Machine-learning estimates, not calculations

{"compound": "Fm-3m NbN(100) on P-3m1 CaMg2As2(0001)", "method": "ML-r²SCAN+rVV10", "remark": "this method failed a lab check: work of separation", "work of interfacial separation [J m⁻²]": 1.04}
{"compound": "ZrSi2(010) (Cmcm) deposited on Ba2ZnN2(001) (I4/mmm)", "method": "ML-r²SCAN+rVV10", "remark": "this method failed a lab check: work of separation", "work of interfacial separation [J m⁻²]": 1.36}
{"compound": "Cu(111) (Fm-3m) deposited on CdTe(111)B (F-43m)", "method": "ML-r²SCAN+rVV10", "remark": "this method failed a lab check: work of separation", "work of interfacial separation [J m⁻²]": 1.42}
{"compound": "Pm-3m PdCu3(111) on Pm-3m TbHg(111)", "method": "ML-r²SCAN+rVV10", "work of interfacial separation [J m⁻²]": 2.81}
{"compound": "Pm-3m TmAu(110) on Pm-3m YZn(111)", "method": "ML-r²SCAN+rVV10", "work of interfacial separation [J m⁻²]": 2.22}
{"compound": "YSi2(001) (I4_1/amd) deposited on LaAlO3(100) (Pm-3m)", "method": "ML-r²SCAN+rVV10", "remark": "this method failed a lab check: work of separation", "work of interfacial separation [J m⁻²]": 1.55}
{"compound": "YFeO3(110) (Pnma) deposited on RuAs2(010) (Pnnm)", "method": "ML-r²SCAN+rVV10", "work of interfacial separation [J m⁻²]": 1.28}
{"compound": "Th3N4(0001) (R-3m) deposited on RbTmO2(0001) (R-3m)", "method": "ML-r²SCAN+rVV10", "work of interfacial separation [J m⁻²]": 0.27}
{"compound": "HfSi(210) (Pnma) deposited on NdTe(100) (Fm-3m)", "method": "ML-r²SCAN+rVV10", "work of interfacial separation [J m⁻²]": 1.31}
{"compound": "P63/mmc MnBi(10-10) on P6/mmm MgB2(10-10)", "method": "ML-r²SCAN+rVV10", "work of interfacial separation [J m⁻²]": 2.42}
{"compound": "Lu(0001) (P6_3/mmc) deposited on Y4C5(010) (Pbam)", "method": "ML-r²SCAN+rVV10", "work of interfacial separation [J m⁻²]": 3.3}
{"compound": "NiSb(10-11) (P6_3/mmc) deposited on InTe(100) (Fm-3m)", "method": "ML-r²SCAN+rVV10", "work of interfacial separation [J m⁻²]": 1.49}
{"compound": "Al(110) (Fm-3m) deposited on CsPbBr3(110) (Pm-3m)", "method": "ML-r²SCAN+rVV10", "remark": "this method failed a lab check: work of separation", "work of interfacial separation [J m⁻²]": 0.43}
{"compound": "Ag(001)/CaCO3(10−14) interface", "method": "ML-r²SCAN+rVV10", "remark": "this method failed a lab check: a work of adhesion's change between two substrates", "work of separation (WoS) [J m⁻²]": 0.53}
{"compound": "Ta(110) (Im-3m) deposited on Mo2GaC(0001) (P6_3/mmc)", "method": "ML-r²SCAN+rVV10", "work of interfacial separation [J m⁻²]": 6.09}
{"compound": "W2C(010) (Pbcn) deposited on MoSi2(110) (I4/mmm)", "method": "ML-r²SCAN+rVV10", "work of interfacial separation [J m⁻²]": 4.59}
{"compound": "V5Si3(100) (I4/mcm) deposited on BaS(100) (Fm-3m)", "method": "ML-r²SCAN+rVV10", "remark": "this method failed a lab check: work of separation", "work of interfacial separation [J m⁻²]": 1.67}
{"compound": "ScNiSb(110) (F-43m) deposited on SrTa2O6(001) (Pnma)", "method": "ML-r²SCAN+rVV10", "work of interfacial separation [J m⁻²]": 1.32}
{"compound": "Cr3C(010) (Pnma) deposited on InF3(01-12) (R-3c)", "method": "ML-r²SCAN+rVV10", "remark": "this method failed a lab check: work of separation", "work of interfacial separation [J m⁻²]": 2.26}
{"compound": "Ir(111) (Fm-3m) deposited on Be(0001) (P6_3/mmc)", "method": "ML-r²SCAN+rVV10", "work of interfacial separation [J m⁻²]": 5.24}
{"compound": "IrGe4(10-10) (P3_121) deposited on V(100) (Im-3m)", "method": "ML-r²SCAN+rVV10", "work of interfacial separation [J m⁻²]": 3.83}
{"compound": "HfMo2(100) (Fd-3m) deposited on VRh3(100) (Pm-3m)", "method": "ML-r²SCAN+rVV10", "work of interfacial separation [J m⁻²]": 5.37}
{"compound": "ZrGe2(001) (Cmcm) deposited on V6Si5(110) (Ibam)", "method": "ML-r²SCAN+rVV10", "work of interfacial separation [J m⁻²]": 2.72}
{"compound": "Y3Ge5(010) (Fdd2) deposited on Hf3Si2(100) (P4/mbm)", "method": "ML-r²SCAN+rVV10", "work of interfacial separation [J m⁻²]": 2.57}
{"compound": "MoO2(010) (P2_1/c) deposited on AlN(11-20) (P6_3mc)", "method": "ML-r²SCAN+rVV10", "remark": "this method failed a lab check: work of separation", "work of interfacial separation [J m⁻²]": 1.93}
{"compound": "NbIr(100) (P4/mmm) deposited on Ti5Si3(10-11) (P6_3/mcm)", "method": "ML-r²SCAN+rVV10", "work of interfacial separation [J m⁻²]": 5.27}
{"compound": "V3B2(100) (P4/mbm) deposited on CoCr2O4(100) (Fd-3m)", "method": "ML-r²SCAN+rVV10", "remark": "this method failed a lab check: work of separation", "work of interfacial separation [J m⁻²]": 4.26}
{"compound": "Nb3S4(11-20) (P6_3/m) deposited on MgAg(100) (Pm-3m)", "method": "ML-r²SCAN+rVV10", "work of interfacial separation [J m⁻²]": 1.24}
{"compound": "AlTi4N3(0001) (P6_3/mmc) deposited on TiGe2(010) (Fddd)", "method": "ML-r²SCAN+rVV10", "work of interfacial separation [J m⁻²]": 4.26}
{"compound": "CdP2(010) (Pna2_1) deposited on HfO2(001) (P4_2/nmc)", "method": "ML-r²SCAN+rVV10", "work of interfacial separation [J m⁻²]": 0.59}
{"compound": "Ti5Al2C3(0001) (R-3m) deposited on PtSi(101) (Pnma)", "method": "ML-r²SCAN+rVV10", "work of interfacial separation [J m⁻²]": 4.4}
{"compound": "YbPd(110) (Pm-3m) deposited on Ta3Al2C(110) (P4_132)", "method": "ML-r²SCAN+rVV10", "work of interfacial separation [J m⁻²]": 3.04}